Rough figures, taken from calculations and perturbed at random

Calculations on Sc on the Hf sublattice in the first coordination shell of a single La atom replacing Hf in polar orthorhombic HfO2 with approximate HSE06 (remark: the host may rearrange around La_Hf–Sc_Hf(0)) yield a 0/-2 charge-state transition energy above the VBM of 1.41 eV.
With approximate HSE06, we obtain for C on O's site next to Hf on Si's site in α-quartz SiO2 (remark: C_O–Hf_Si(+2) may not be converged; C_O–Hf_Si(+1) may not be converged; the host may rearrange around C_O–Hf_Si(+1); the host may rearrange around C_O–Hf_Si(+2)) a transition level above valence band (+2/+1) of 2.21 eV.
Calculations on a complex of Ca substituting for Al and a Ca atom occupying an Al site in alpha-Al2O3 with approximate HSE06 yield a fixed-charge binding energy (q = -1) of -0.23 eV.
Calculations on N on O's site next to Si on Ga's site in β-Ga2O3 with approximate HSE06 (remark: the host may rearrange around N_O–Si_Ga(+6); N_O–Si_Ga(+6) may not be converged; N_O–Si_Ga(+5) is lower with its parts further apart; N_O–Si_Ga(+5) has rearranged away from the named sites; the host may rearrange around N_O–Si_Ga(+5); N_O–Si_Ga(+5) may not be converged) yield a thermodynamic +6/+5 level above the valence band of 0.52 eV.
Calculations on Mg on B's site next to a vacancy of B in bulk hexagonal BN with approximate HSE06 (remark: Mg_B–v_B(0) can rearrange into a lower defect; Mg_B–v_B(0) has rearranged away from the named sites; Mg_B–v_B(-1) has rearranged away from the named sites; Mg_B–v_B can rearrange into a lower defect) yield a 0/-1 charge-state transition energy above the VBM of 1.83 eV.
With approximate HSE06, we obtain for the Be_Al-V_N pair in wurtzite AlN a reaction energy gain for Be_Al(-1) + v_N(+1) → Be_Al–v_N(0) of 1.05 eV.
With approximate HSE06, we obtain for a Be_Si substitution next to S replacing a C atom in 4H-SiC a binding energy with the Fermi level at mid-gap of 3.05 eV.
Calculations on the Y_Hf-Y_Zr pair in HfZrO4 (Pc) (an ordered alloy) with approximate HSE06 (remark: the host may rearrange around Y_Hf–Y_Zr(+2); the host may rearrange around Y_Hf(+1); the host may rearrange around Y_Zr(+1)) yield a binding energy (positive if they attract) (Y_Hf(+1) + Y_Zr(+1) → Y_Hf–Y_Zr(+2)) of 0.47 eV.
Calculations on a complex of a boron atom occupying a gallium site and calcium at a gallium site in alpha-GaN with approximate HSE06 yield a binding energy (positive if they attract) (B_Ga(+1) + Ca_Ga(0) → B_Ga–Ca_Ga(+1)) of 0.88 eV.